According to ML-r2SCAN with HSE06's shift, non-crystalline barium tantalum boron oxide (Ba0.58Ta0.28B0.14O1.49) (remark: a learned potential made the glass; this method failed a lab check) has a predicted optical band gap (Tauc) of 5.15 eV.

According to ML-r2SCAN with HSE06's shift, amorphous Y91Mg9 oxide (remark: a learned potential made the glass; this method failed a lab check) has a predicted optical band gap (Tauc) of 5.16 eV.